Machine-learning estimates, not calculations

According to surrogate r²SCAN+rVV10, V₃Sb(100) on a cubic ZnS(100) substrate (remark: this method failed a lab check: work of separation) has a work of separation W_sep of 2.36 J m⁻².

According to surrogate r²SCAN+rVV10, TaB₂(0001) on a Pd₃S(001) substrate has a work of separation W_sep of 4.15 J m⁻².

According to surrogate r²SCAN+rVV10, PrB₆(111) on a Fe₃O₄(111) substrate has a work of separation W_sep of 2.52 J m⁻².

At the surrogate r²SCAN+rVV10 level, Fd-3m LuIr2(111) on Pnma MoO3(100) (remark: this method failed a lab check: work of separation) shows a work of separation W_sep of 3.39 J m⁻².

According to surrogate r²SCAN+rVV10, Sn(100) on a V₃Si(100) substrate has a work of separation W_sep of 2.63 J m⁻².

At the surrogate r²SCAN+rVV10 level, a CoAl(110) coating on MgGa₂O₄(001) (remark: this method failed a lab check: a work of adhesion's change between two substrates) shows a work of separation W_sep of 0.94 J m⁻².

At the surrogate r²SCAN+rVV10 level, R-3m KNdTe2(10-14) on I-42d MgGeP2(110) shows a work of separation W_sep of 0.52 J m⁻².

According to surrogate r²SCAN+rVV10, Lu(0001) on an YPd₃(100) substrate has a work of separation W_sep of 4.5 J m⁻².

According to surrogate r²SCAN+rVV10, FePd(001) on a Mo₂GaC(101̄0) substrate has a work of separation W_sep of 3.95 J m⁻².

According to surrogate r²SCAN+rVV10, TiSi(110) on a β-W(110) substrate has a work of separation W_sep of 5.54 J m⁻².

According to surrogate r²SCAN+rVV10, Ta₃B₂(100) on a CaGa₂As₂(112̄0) substrate (remark: this method failed a lab check: work of separation) has a work of separation W_sep of 2.67 J m⁻².

According to surrogate r²SCAN+rVV10, TaTe₂(201̄) on a 1T'-MoTe₂(001) substrate has a work of separation W_sep of 0.34 J m⁻².

At the surrogate r²SCAN+rVV10 level, R-3m AgScO2(01-12) on R-3m Sr2NI(10-11) shows a work of separation W_sep of 0.61 J m⁻².

At the surrogate r²SCAN+rVV10 level, HfTe₂(0001) on a ZnGeAs₂(110) substrate (remark: this method failed a lab check: work of separation) shows a work of separation W_sep of 0.22 J m⁻².

According to surrogate r²SCAN+rVV10, LaCu₂(101̄0) on a Ti₂N(110) substrate has a work of separation W_sep of 3.8 J m⁻².

According to surrogate r²SCAN+rVV10, trigonal SiO₂(011̄1) on a Pb₂O₃(100) substrate has a work of separation W_sep of 0.82 J m⁻².

According to surrogate r²SCAN+rVV10, Pm-3m TiIr3(100) on R-3m B6O(0001) (remark: this method failed a lab check: work of separation) has a work of separation W_sep of 4.57 J m⁻².

According to surrogate r²SCAN+rVV10, Y₃Ge₄(001) on a LaNbO₄(010) substrate (remark: this method failed a lab check: work of separation) has a work of separation W_sep of 1.39 J m⁻².

At the surrogate r²SCAN+rVV10 level, Co₂FeSi(110) on a NbGe₂(101̄0) substrate shows a work of separation W_sep of 3.65 J m⁻².

At the surrogate r²SCAN+rVV10 level, ThSe(100) on a LuN(100) substrate (remark: this method failed a lab check: work of separation) shows a work of separation W_sep of 0.73 J m⁻².

At the surrogate r²SCAN+rVV10 level, Cu₃Al(001) on a cubic La(100) substrate shows a work of separation W_sep of 2.39 J m⁻².

At the surrogate r²SCAN+rVV10 level, MgO(100) on a KNbO₃(100) substrate shows a work of separation W_sep of 0.39 J m⁻².

According to surrogate r²SCAN+rVV10, Cu(110) on a TbHg(100) substrate has a work of separation W_sep of 3.12 J m⁻².

According to surrogate r²SCAN+rVV10, TaC(100) on a TbZn(110) substrate has a work of separation W_sep of 2.33 J m⁻².